Estimated by a model fitted to DFT

When N on O's site next to interstitial N in monoclinic HfO2 (P21/c) is calculated with ML-estimated HSE06, the defect-pair binding energy for N_O(+2) + N_i(+2) → N_O–N_i(+4) is 0.96 eV.
When a single In atom replacing Zr as a nearest neighbour of Hf substituting for Zr in monoclinic ZrO2 is calculated with ML-estimated HSE06, the pair binding energy (Hf_Zr(0) + In_Zr(+1) → Hf_Zr–In_Zr(+1)) is -0.02 eV.
When Ga_O + V_O complex with charge +1 in Y2O3 (bixbyite) is calculated with surrogate r2SCAN, the migration barrier is 2.47 eV.
When a single Re atom replacing Zn directly beside substitutional Mg on the Zn site in wurtzite ZnO (P63mc) is calculated with ML-HSE06 (remark: shallow levels aren't counted), the transition level for +3/+2 relative to the VBM is 1.12 eV.
We ran estimated HSE06 on Se on N's site next to Zn on Ga's site in wurtzite GaN and found that its binding energy of the neutral pair is 3.69 eV.
When the Ga_Si-N_i complex in 4H-SiC is calculated with ML-HSE06 (remark: shallow levels aren't counted), the 0/-1 thermodynamic level (from VBM) is 1.75 eV.
We ran ML-estimated HSE06 on the first-neighbour pair formed by P at a site normally held by La and a single Se atom replacing O in hexagonal La2O3 (P-3m1) (remark: shallow levels aren't counted) and found that its position of the +8/+6 level above the VBM is 0.46 eV.
When an extra, interstitial C atom beside Sc at an Al site in θ-Al2O3 (C2/m) is calculated with ML-estimated HSE06, the charge-conserving binding energy for Sc_Al(0) + C_i(+2) → Sc_Al–C_i(+2) is 0.22 eV.
We ran ML-predicted HSE06 on the As_Mg-Cu_i complex in rock-salt MgO and found that its complex binding energy for total charge 0 is 1.62 eV.
When a nearest-neighbor pair of an extra, interstitial oxygen atom and a gallium atom occupying a hafnium site in HfZrO4 (Pc) (an ordered alloy) is calculated with ML-HSE06, the energy gain upon Ga_Hf(-1) + O_i(-2) → Ga_Hf–O_i(-3) is 0.14 eV.
We ran ML-HSE06 on La on Mo's site next to Mg on Mo's site in molybdenite (MoS2) (P63/mmc) and found that its neutral binding energy is 1.46 eV.
When substitutional oxygen on the nitrogen sublattice paired with a Si_i interstitial in orthorhombic Si2N2O is calculated with ML-HSE06 (remark: shallow levels aren't counted), the +1/-1 level relative to the VBM is 3.64 eV.
When Be on Al's site next to Ge on Al's site in zinc-blende AlAs is calculated with ML-HSE06, the binding energy (positive if they attract) (between neutral defects) is 2.45 eV.
We ran ML-HSE06 on a Ta_Zn substitution paired with yttrium in place of one gallium atom in InGaZnO4 (P2/m) (an ordered alloy) (remark: shallow levels aren't counted) and found that its transition level above valence band (+3/+2) is 2.4 eV.
We ran surrogate HSE06 on the Mn_Al substitutional defect as a nearest neighbour of the C_N substitutional defect in wurtzite AlN (P63mc) and found that its binding energy (attraction positive) for C_N(0) + Mn_Al(0) → C_N–Mn_Al(0) is 1.32 eV.
We ran ML-HSE06 on one Na atom in place of a host Ge atom with Li on the Ge sublattice as its nearest neighbour in quartz-type GeO2 and found that its pair binding energy at total charge 0 is 3.95 eV.
We ran estimated HSE06 on Ga on the Ti sublattice as a nearest neighbour of Be occupying one Ti site in rutile TiO2 and found that its binding energy (Fermi level at the host's own trapped hole's level) is 0.59 eV.
When Ge interstitial in charge state 0 in ZnTe (zinc-blende) is calculated with ML-predicted HSE06, the migration barrier is 0.61 eV.
We ran ML-estimated HSE06 on substitutional Na on the Zn site paired with one N atom in place of a host S atom at nearest-neighbour distance in zinc-blende ZnS (F-43m) and found that its complex binding energy, N_S(0) + Na_Zn(-1) → N_S–Na_Zn(-1) is 0.68 eV.
When one N atom in place of a host O atom directly beside I occupying one O site in cubic Sc2O3 is calculated with estimated HSE06, the binding energy associated with I_O(+1) + N_O(+1) → I_O–N_O(+2) is 0.75 eV.
When Y on B's site next to a vacancy of N in cubic BN is calculated with ML-HSE06, the binding energy (positive if they attract) (Y_B(0) + v_N(+1) → Y_B–v_N(+1)) is 2.81 eV.
When the nearest-neighbour pair of F occupying one O site and Nb substituting for Si in alpha-quartz SiO2 (P3221) is calculated with estimated HSE06, the charge-conserving binding energy for F_O(+1) + Nb_Si(+1) → F_O–Nb_Si(+2) is -0.48 eV.
When the Pd_Ge-Cu_i complex in germanium is calculated with ML-estimated HSE06, the fixed-charge binding energy for Pd_Ge(0) + Cu_i(+1) → Pd_Ge–Cu_i(+1) is 0.41 eV.
When a single N interstitial next to a single Sb atom replacing Si in HfSiO4 (I41/amd) is calculated with ML-predicted HSE06 (remark: shallow levels aren't counted), the (+3/+2) level measured from the valence band maximum is 1.33 eV.